Machine-learning estimates, not calculations

At the ML-estimated HSE06 level, the F_O-Cr_i complex in monoclinic HfO2 (remark: shallow levels aren't counted) shows a transition level above valence band (+3/+2) of 2.54 eV.
According to surrogate HSE06, Na on Al's site next to interstitial F in rhombohedral LaAlO3 has a binding energy (positive if they attract) (Na_Al(-2) + F_i(-1) → Na_Al–F_i(-3)) of 0.31 eV.
At the ML-predicted HSE06 level, a nearest-neighbor pair of an extra, interstitial Mn atom and Pt on the Si site in diamond cubic Si (Fd-3m) (remark: shallow levels aren't counted) shows a position of the +1/0 level above the VBM of 0.67 eV.
At the surrogate HSE06 level, a complex of interstitial H and a N interstitial in C (Fd-3m) (remark: shallow levels aren't counted) shows a ε(+1/0) − E_V of 0.68 eV.
At the ML-HSE06 level, N substituting for P in the first coordination shell of Sn on the In sublattice in zinc-blende InP (F-43m) shows a binding energy of the complex formed via N_P(0) + Sn_In(+1) → N_P–Sn_In(+1) of -0.08 eV.
At the ML-estimated HSE06 level, the Ge_C substitutional defect with the Al-on-Si substitution as its nearest neighbour in 4H-SiC shows a binding energy (positive if they attract) (Al_Si(0) + Ge_C(+1) → Al_Si–Ge_C(+1)) of 0.94 eV.
According to ML-estimated HSE06, an extra, interstitial Mn atom beside a Cu_i interstitial in rutile SnO2 has a binding energy (positive if they attract) (Cu_i(+2) + Mn_i(+4) → Cu_i–Mn_i(+6)) of -2.02 eV.
According to surrogate r2SCAN, B atom at an interstitial site carrying total charge +1 in Ga2O3 (β-phase) has a migration barrier of 1.19 eV.
At the surrogate r2SCAN level, Pd migration by the interstitial mechanism in GeO2 (P42/mnm) (rutile, charge +1) shows a migration barrier of 0.36 eV.
At the ML-HSE06 level, a single Ca atom replacing Zr directly beside In on the Zr sublattice in monoclinic ZrO2 (P21/c) (remark: shallow levels aren't counted) shows a transition level for -1/-3 relative to the VBM of 1.67 eV.
At the ML-predicted HSE06 level, the Zn_Al substitutional defect adjacent to a single Zn atom replacing Al in wurtzite AlN (P63mc) shows a fixed-charge binding energy (q = 0) of 0.17 eV.
According to ML-HSE06, a Be atom at an interstitial site beside Cd at a Ge site in SiGe, ordered as zinc blende (the real alloy is random) has a binding energy when E_F lies at the valence band's top of 1.22 eV.
According to estimated r2SCAN, C atom at an interstitial site in the -2 charge state in ZnO (P63mc) (wurtzite) has a rate-limiting migration barrier of 1.4 eV.
At the ML-predicted HSE06 level, the first-neighbour pair formed by Sn at a site normally held by Al and substitutional Sn on the Al site in α-Al2O3 shows a pair binding energy at total charge -2 of 0.12 eV.
At the estimated HSE06 level, the Mn_i defect in the first coordination shell of C at a site normally held by N in β-Si3N4 shows an energy lowering upon pairing, C_N(0) + Mn_i(+2) → C_N–Mn_i(+2) of 1.83 eV.
According to estimated HSE06, the Ag_In-Sr_In complex in bixbyite In2O3 has a E_B (neutral) of 0.85 eV.